glassy Si-Sr-O-N (cation ratio Si:Sr = 93:7, N/(N+O) = 0.27) by ML-r²SCAN (remark: a learned potential made the glass) => formation energy -2.35 eV/atom
La3RuAl3Sn2 [P-62m, no. 189] by ML-r²SCAN => ω_p 2.12 eV